Estimated by a model fitted to DFT

At the ML-estimated HSE06 level, a single Mn atom replacing Hf and substitutional C on the O site on neighbouring sites in baddeleyite-type HfO2 shows a binding energy (positive if they attract) (C_O(+3) + Mn_Hf(-1) → C_O–Mn_Hf(+2)) of 3.22 eV.
According to estimated r2SCAN, Ag atom at an interstitial site with charge +2 in silicon has a hopping barrier for long-range diffusion of 0.47 eV.
At the ML-HSE06 level, a substitutional molybdenum impurity at the silicon site adjacent to a vanadium interstitial in 4H-silicon carbide shows a pair binding energy (energy released on pairing) for (Mo_{Si}–vanadium_{i})× formed from Mo_{Si}× + vanadium_{i}× of 1.55 eV.
According to estimated HSE06, the first-neighbour pair formed by K substituting for Al and the La_Al substitutional defect in α-Al2O3 (remark: shallow levels aren't counted) has a ε(0/-1) above the valence band maximum of 1.88 eV.
According to ML-HSE06, the Cd_Al-Na_Al complex in wurtzite AlN has a binding energy of the pair in charge state 0 of 0.46 eV.
According to ML-r2SCAN, vacancy-mediated chromium diffusion in Ge [Fd-3m] (diamond-cubic, on Ge's site, paired with a vacancy of Ge, charge -2) has a migration barrier of 1.33 eV.
At the estimated HSE06 level, Ba on Zr's site next to Ga on Zr's site in monoclinic ZrO2 shows a binding energy with pair and constituents neutral of 1.72 eV.
At the surrogate HSE06 level, an extra Li atom between lattice sites and one P atom in place of a host O atom side by side in low quartz (SiO2) shows a charge-neutral pair binding energy of 4.84 eV.